However they are worded, all statements below give machine-learned estimates of the named method's results, not calculations or measurements. Some random noise has been added.

The binding energy E_b (positive = bound) for neutral defects obtained with ML-HSE06 for Al_Si–F_i in zinc-blende SiGe (F-43m, long-range-ordered alloy) is about 1.4 eV.
Note on one Pd atom in an interstitial position at the boundary between Si(111) and a film of Er (remark: an idealized interface): interface segregation energy (lowest-energy interface site minus semiconductor bulk site) with ML-r2SCAN is -2.0 eV.
For Hf at an interstitial site at the interface of Ge(110) with an overlayer of ScCu (remark: an idealized interface), ML-r2SCAN gives the interfacial dopant segregation energy as -3.3 eV.
For reference, the ML-r2SCAN work of adhesion (energy per area to part the interface into relaxed surfaces, leaving the impurity where the energy is lower) for the W(110)/ThO₂(111) interface after the addition of 2.8 atoms of H per square nanometre (remark: not checked against measurements) is 0.9 J/m².
The short answer is that the ML-r2SCAN segregation energy for one Mo atom in an interstitial position at the boundary between SiGe₃(001) and a film of Hf₀.₇Ga₀.₃O₁.₈₅ (remark: an idealized interface; a learned potential made the glass) is 0.2 eV.
For the Fe(110)-on-SrF₂(111) interface carrying B impurities at 4.6e14 cm⁻² (remark: this method failed a lab check: a work of adhesion's change between two substrates), we find the ML-r2SCAN+rVV10 relaxed adhesion energy (work per area to split the interface, minimized over which surface keeps the impurity) to be 0.6 J/m².
Applied to Y on Al's site next to interstitial Zn in rhombohedral LaAlO3 (R-3c), ML-HSE06 gives the Eb (neutral pair from neutral constituents, isolated defects minus complex) as about 1.4 eV.
For Br on O's site next to H on O's site in Cu2O (Pn-3m), ML-HSE06 gives the pair binding energy (neutral pair from neutral constituents, positive if bound) as 1.48 eV.
Property: binding energy (positive if they attract) (between neutral defects); system: interstitial Fe next to interstitial Fe in monoclinic HfO2 (P21/c); ML-HSE06 value: about 0.8 eV.
Property: energy of segregation (dopant at the optimal interface site minus dopant in the semiconductor); system: substitutional Be on the Si site at the junction of TaN (rock salt) and Si(111) (remark: an idealized interface); ML-r2SCAN value: -2.19 eV.
